Machine-learning estimates, not calculations

2H-MoS2 (space group P63/mmc), Cl on the S site paired with F replacing a S atom by surrogate HSE06 => binding energy (positive if they attract) (Cl_S(0) + F_S(0) → Cl_S–F_S(0)) 0.49 eV
wurtzite AlN, Mn on Al's site next to Zr on Al's site by ML-estimated HSE06 => pair binding energy (Mn_Al(+2) + Zr_Al(+1) → Mn_Al–Zr_Al(+3)) -1.02 eV